The numbers that follow are not calculations or measurements: all are machine-learned estimates of what the specified method would give. Some random noise has been added.

Q: What is the ML-predicted r²SCAN segregation energy per atom (most stable interface position minus a position inside the semiconductor) for an extra F atom between lattice sites at the interface of Si(111) with an overlayer of Gd₅Si₃ (remark: an idealized interface)? A: -3.4 eV.
For a single W interstitial at the interface between Hf₄CuSi₄ (relaxed from COD 7213544) and SiGe(110) (remark: an idealized interface), the dopant segregation energy (best interface site relative to the semiconductor interior, negative if the interface is preferred) expected from ML-predicted r²SCAN is -2.36 eV.
When the B_i defect at the Si(100) face beneath a layer of Bi (arsenic type) (remark: an idealized interface) is treated with ML-predicted r²SCAN, the interface segregation energy (lowest-energy interface site minus semiconductor bulk site) is -2.5 eV.
The ML-predicted r²SCAN result for the dopant segregation energy of one Na atom in an interstitial position at the buried interface of a-HfO₂-covered Si₃Ge(001) (remark: an idealized interface; a learned potential made the glass) is about -3.53 eV.
The ML-predicted r²SCAN value of the segregation energy (dopant energy at the best interface site minus that inside the semiconductor) for the vanadium interstitial at the interface of Si(111) with an overlayer of Ca₂N (remark: an idealized interface) is about -1.5 eV.
Density functional theory with ML-predicted r²SCAN puts the best-site segregation energy for Ir₂Si (Co2Si type) on SiGe(110) with one W atom in an interstitial position at the interface (remark: an idealized interface) at -2.4 eV.
The value we adopt for the ML-predicted r²SCAN bulk-to-interface transfer energy (dopant energy at the best interface site minus that in the semiconductor) of the Nb/Si(100) interface with the Be_Si substitutional defect (remark: an idealized interface) is about -2.4 eV.
